A fitted model's guesses for real and hypothetical materials (not first-principles results).

| compound | space group | case | theory | remark | result |
|---|---|---|---|---|---|
| TiNiTl | I4mm | (103) surface | an ML model of the study of adsorption in HSE06+D4 (starting from r2SCAN's structures) | - | E_ads(N) from HSE06+D4 -1.86 eV |
| ScAl3/AlGaN2(10-10) metal-semiconductor junction | - | - | ML-r2SCAN with HSE06 band edges | this method failed a lab check | Ec − EF at the interface 1.51 eV |
| Mo2TaO8 | Cm, #8 | - | ML-r2SCAN+U | - | hole effective mass mp* 4.1 m_e |
| Re(0001) on BaO(110) (rock salt structure) | - | - | ML-r2SCAN+rVV10 | this method failed a lab check | work of separation W_sep 1.39 J/m^2 |
| CrN(100)/AlInAs2(100) [zincblende (110)] heterointerface | - | - | ML-r2SCAN+rVV10 with HSE06 band edges | - | band offset VBM(CrN) − VBM(AlInAs2) -0.36 eV |
| In5NiY | P4/mmm, #123 | - | ML-r2SCAN meta-GGA | - | compression modulus 71 GPa |
| La2O3 on an In2AsP substrate | - | - | ML-r2SCAN with hybrid band edges | a learned potential made the glass; this method failed a lab check | band offset CBM(La2O3) − CBM(In2AsP) 2.87 eV |
| Ni2Ba5 | C2/c, #15 | - | ML-r2SCAN meta-GGA | - | free-carrier plasma frequency 1.44 eV |
| Cd2BaSrAs3 | C2/m, #12 | interstitial Cl atom | an ML model of the study of a defect (r2SCAN, against HSE06's band edges) | further charges may be stable | formation energy of the defect with the Fermi level at mid-gap, under growth conditions that favour it 2.15 eV |
| Cu3LaGe | I4mm, #107 | - | ML-r2SCAN meta-GGA | - | shear modulus μ 30.3 GPa |
| Cs2Ni3S4 | P63/mmc | interstitial H | ML-r2SCAN+rVV10 with HSE06 band edges | further charges may be stable | (1-/0) acceptor level above the valence band 1.86 eV |
| TiRu/GaN(0001) metal-semiconductor junction | - | - | ML-r2SCAN meta-GGA | - | interface energy per unit area 1.88 J/m^2 |
| RuY2Si | P21/m, #11 | (100) facet | ML-r2SCAN meta-GGA | - | Ead of H using r²SCAN -0.91 eV |
| cubic GaN(110)/Na2O(111) interface | - | - | ML-r2SCAN+rVV10 | this method failed a lab check | work of separation W_sep 0.90 J/m^2 |
| SrGa2Se4 | Fddd | Ga on Sr's site | ML-r2SCAN with HSE06 band edges | further charges may be stable | (1-/0) acceptor level above the valence band 1.17 eV |
| InLuBa2I2O12 | P21/c, #14 | Ba_I–I_Ba double antisite, charge: 0 | ML-r2SCAN meta-GGA | - | swap energy ΔE_swap for two nearby atoms 6.01 eV |
| PtZr2Pr2O9 | P-4, #81 | (104) facet | ML-r2SCAN meta-GGA | - | surface energy σ 1.42 J/m^2 |
| Ba20OSe19 | Cc, #9 | - | ML-r2SCAN+rVV10 | - | shear modulus μ 21.2 GPa |
| IrP3O9 | C2/c | (101) surface, from the bulk band edges | ML-r2SCAN+U | - | ionization potential (IP) 7.43 eV |
| single-layer ZrS3 contacted by Pt(111) | - | - | ML-r2SCAN+rVV10 with HSE06 band edges | this method failed a lab check | Ec − EF at the interface 0.32 eV |
| P-3m1 MgBr2(0001) on R-3m RbYS2(10-11) | - | - | ML-r2SCAN+rVV10 with HSE06 band edges | - | band offset VBM(MgBr2) − VBM(RbYS2) -2.76 eV |
| Ga2MoTi5 | I422, #97 | - | ML-r2SCAN meta-GGA | - | formation energy per atom -0.32 eV atom⁻¹ |
| RuTcV6 | I4/mmm, #139 | paired V-on-Ru and Ru-on-V antisites, charge: 0 | ML-r2SCAN meta-GGA | - | swap energy ΔE_swap for two nearby atoms 0.03 eV |
| ReB2 on Ge(111) | - | - | ML-r2SCAN with HSE06 band edges | this method failed a lab check | Ec − EF at the interface 0.56 eV |
| AuCu3Sr2Si4 | P4mm, #99 | - | ML-r2SCAN meta-GGA | - | free-carrier plasma frequency 5.49 eV |
| SrHfO3/LaLu0.25Sc0.75O3 heterostructure grown on SrSnO3(001) | - | - | an ML model of a dielectric-dependent hybrid + spin-orbit coupling | this method failed a lab check | band offset CBM(LaSc0.75Lu0.25O3) − CBM(SrHfO3) 0.48 eV |
| BaZn3Ga4 | P4/mmm | neutral Ba vacancy, Ba-rich | ML-r2SCAN meta-GGA | - | formation energy E_f 3.50 eV |
| two-layer CaHCl | - | - | ML-r2SCAN+rVV10 | this method failed a lab check | ideal work of separation 0.363 J/m^2 |
| SnYbRb8Br12 | Pm, #6 | - | ML-r2SCAN+rVV10 | - | electron effective mass 1.08 m_e |
| CaGe2O5(100)/Cs2GeF6(111) interface | - | - | ML-r2SCAN+rVV10 | this method failed a lab check | work of separation W_sep 0.38 J/m^2 |
| La14Zn6In9Rh4 | P4/mmm | - | ML-r2SCAN meta-GGA | - | compression modulus 58 GPa |
| SrSi on InGaP2(001) | - | - | ML-r2SCAN with HSE06 band edges | this method failed a lab check | Ec − EF at the interface 0.60 eV |